Surrogate-model predictions

[ML-predicted r2SCAN+rVV10] P6/mmm aluminum diboride (101̄2) grown on P6₃/mmc titanium(101̄0): ideal work of separation = 5.47 J m⁻²
[ML-predicted r2SCAN+rVV10] P6/mmm scandium diboride (0001) grown on P4/mmm titanium aluminide (001): ideal work of separation = 7.63 J m⁻²
[ML-predicted r2SCAN+rVV10] I4/mcm pentatungsten trisilicide (110) grown on Cmc2₁ barium magnesium fluoride (010) (remark: this method failed a lab check: work of separation): ideal work of separation = 0.58 J m⁻²
[ML-predicted r2SCAN+rVV10] rhodium(111) bonded to fluorite-structured cadmium fluoride (111) (remark: this method failed a lab check: a work of adhesion's change between two substrates): ideal work of separation = 0.98 J m⁻²
[ML-predicted r2SCAN+rVV10] Cmcm hafnium disilicide (021) grown on Pnnm iron diphosphide (010) (remark: this method failed a lab check: work of separation): ideal work of separation = 2.25 J m⁻²
[ML-predicted r2SCAN+rVV10] P6₃/mmc manganese arsenide (101̄1) grown on Fm3̄m magnesium oxide (100) (remark: this method failed a lab check: work of separation): ideal work of separation = 0.64 J m⁻²
[ML-predicted r2SCAN+rVV10] Cmcm Pd₃Te₂(010) grown on Cmcm SrSn(010): ideal work of separation = 1.57 J m⁻²
[ML-predicted r2SCAN+rVV10] Pm3̄m YZn(100) grown on I4/mmm Rb₂HgO₂(001) (remark: this method failed a lab check: work of separation): ideal work of separation = 0.64 J m⁻²
[ML-predicted r2SCAN+rVV10] Fm3̄m palladium(110) grown on Im3̄m potassium(110): ideal work of separation = 1.5 J m⁻²
[ML-predicted r2SCAN+rVV10] vanadium(110) bonded to C40-structured vanadium disilicide (0001) (remark: this method has passed no lab check, and failed one on pairs that react): ideal work of separation = 5.09 J m⁻²
[ML-predicted r2SCAN+rVV10] Pm-3m CoGa(110) on Fm-3m ThP(100): ideal work of separation = 2.18 J m⁻²
[ML-predicted r2SCAN+rVV10] Pm3̄n Nb₃Au(111) grown on P3̄m1 BaMg₂P₂(0001) (remark: this method failed a lab check: work of separation): ideal work of separation = 2.52 J m⁻²
[ML-predicted r2SCAN+rVV10] C2/m Ga4GeO8(20-1) on Cmcm SnSe(010): ideal work of separation = 0.41 J m⁻²
[ML-predicted r2SCAN+rVV10] Fm-3m Cu(100) on Cmcm NiB(010): ideal work of separation = 3.05 J m⁻²
[ML-predicted r2SCAN+rVV10] Fm3̄m tantalum carbide (100) grown on Pm3̄m Pd₃Sn(110): ideal work of separation = 2.58 J m⁻²
[ML-predicted r2SCAN+rVV10] P4̄m2 AlInAs₂(100) [zincblende (110)] grown on R3̄m SrZrN₂(101̄4): ideal work of separation = 0.93 J m⁻²
[ML-predicted r2SCAN+rVV10] Im3̄m potassium(110) grown on P6₃mc indium nitride (101̄0) (remark: this method failed a lab check: work of separation): ideal work of separation = 1.08 J m⁻²
[ML-predicted r2SCAN+rVV10] Fd3̄m YIr₂(110) grown on P2₁/m hafnium trisulfide (001) (remark: this method failed a lab check: work of separation): ideal work of separation = 2.21 J m⁻²
[ML-predicted r2SCAN+rVV10] R-3m KDyS2(10-14) on R-3m RbYS2(10-14): ideal work of separation = 1.07 J m⁻²
[ML-predicted r2SCAN+rVV10] R3̄m Bi₄Se₃(0001) grown on Im3̄m niobium(111): ideal work of separation = 2.97 J m⁻²
[ML-predicted r2SCAN+rVV10] R3̄m RbDyO₂(101̄4) grown on Ibam Ba₂ZnSb₂(011): ideal work of separation = 0.71 J m⁻²
[ML-predicted r2SCAN+rVV10] Pm-3m SrHg(111) on P4/mmm TaRu(101): ideal work of separation = 2.15 J m⁻²
[ML-predicted r2SCAN+rVV10] strontium(001) bonded to MnP-structured nickel monosilicide (111) (remark: this method has passed no lab check, and failed one on pairs that react): ideal work of separation = 1.88 J m⁻²
[ML-predicted r2SCAN+rVV10] I4/m Nb5Se4(110) on P63/mmc Be(10-11): ideal work of separation = 1.37 J m⁻²
[ML-predicted r2SCAN+rVV10] P6₃/mmc titanium monoselenide (101̄0) grown on C2 Ni₅Ge₃(110): ideal work of separation = 1.73 J m⁻²
[ML-predicted r2SCAN+rVV10] P4/nmm lanthanum fluorosulfide (001) grown on Fm3̄m lithium fluoride (100): ideal work of separation = 0.25 J m⁻²
[ML-predicted r2SCAN+rVV10] P6₃/mmc chromium aluminum carbide (0001) grown on F4̄3m indium phosphide (111)B (remark: this method failed a lab check: work of separation): ideal work of separation = 3.65 J m⁻²
[ML-predicted r2SCAN+rVV10] P6₃/mmc PtSn(101̄1) grown on Pnma SrGd₂O₄(100) (remark: this method failed a lab check: work of separation): ideal work of separation = 1.06 J m⁻²
[ML-predicted r2SCAN+rVV10] P6/mmm SrAg₅(0001) grown on Im3̄m lithium(111): ideal work of separation = 1.66 J m⁻²
[ML-predicted r2SCAN+rVV10] P4₂/mnm molybdenum dioxide (101) grown on Pm3̄m PrCd(110): ideal work of separation = 2.55 J m⁻²
[ML-predicted r2SCAN+rVV10] I4/mmm indium(001) grown on R3̄m strontium cyanamide (011̄2) (remark: this method failed a lab check: work of separation): ideal work of separation = 0.44 J m⁻²
[ML-predicted r2SCAN+rVV10] C2/m Nb₆C₅(111̄) grown on P6₃/mmc titanium(101̄0): ideal work of separation = 5.31 J m⁻²